At the ML-r²SCAN+rVV10 level, a cubic Co(100)/rhombohedral RbErS2(10-14) stack (remark: this method failed a lab check) shows a work of separation of 1.14 J/m².
According to ML-r²SCAN+rVV10, a tetragonal WSi2(101)/rhombohedral NiBr2(0001) stack (remark: this method failed a lab check) has a work of separation of 0.27 J/m².
According to ML-r²SCAN+rVV10, a cubic LuMg(100)/rhombohedral KPrO2(0001) stack (remark: this method failed a lab check) has a work of separation of 0.20 J/m².
At the ML-r²SCAN+rVV10 level, a monoclinic Hf2Te(100)/rhombohedral RbLaO2(10-14) stack (remark: this method failed a lab check) shows a work of separation of 1.02 J/m².
According to ML-r²SCAN+rVV10, a cubic Pt(111)/orthorhombic Mo2C(010) stack (remark: this method failed a lab check) has a work of separation of 4.89 J/m².
At the ML-r²SCAN+rVV10 level, F-43m ScNiSb(110) on Ia-3 La2O3(110) (remark: this method failed a lab check) shows a work of separation of 1.39 J/m².
According to ML-r²SCAN+rVV10, P-3m1 MgI2(0001) on Fm-3m PbSe(111) (remark: this method failed a lab check) has a work of separation of 0.17 J/m².
According to ML-r²SCAN+rVV10, a trigonal La2O2S(0001)/cubic CdTe(100) stack (remark: this method failed a lab check) has a work of separation of 0.50 J/m².
At the ML-r²SCAN+rVV10 level, Fm-3m Xe(111) on I-42m Cu2WS4(001), fit 2 (remark: this method failed a lab check) shows a work of separation of 0.16 J/m².
At the ML-r²SCAN+rVV10 level, Pmmn Ag3Sn(001) on P21/c HfO2(11-1) (remark: this method failed a lab check) shows a work of separation of 0.67 J/m².
According to ML-r²SCAN+rVV10, a cubic Si(110)/trigonal BaZnO2(10-12) stack, fit 2 (remark: this method failed a lab check) has a work of separation of 2.25 J/m².
At the ML-r²SCAN+rVV10 level, a tetragonal SrO2(001)/rhombohedral Bi2Se3(0001) stack (remark: this method failed a lab check) shows a work of separation of 0.30 J/m².